Estimated by a model fitted to DFT

Q: What does ML-r2SCAN+rVV10 give for I4/mcm W2B(001) on P42/mnm TiO2(100) (remark: this method failed a lab check: work of separation)?
A: The ideal work of separation (W_sep) is 2.35 J/m².

Task: estimate the ML-r2SCAN+rVV10 result for ZrPtGe(100) on a LuPd(100) substrate.
Answer: ideal work of separation (W_sep) 3.61 J/m²

Q: What does ML-r2SCAN+rVV10 give for Au(110) on a Zr₂Ni(110) substrate?
A: The ideal work of separation (W_sep) is 3.89 J/m².

Task: estimate the ML-r2SCAN+rVV10 result for Nb(110) on a Ni₃Se₂(10-11) substrate.
Answer: ideal work of separation (W_sep) 3.09 J/m²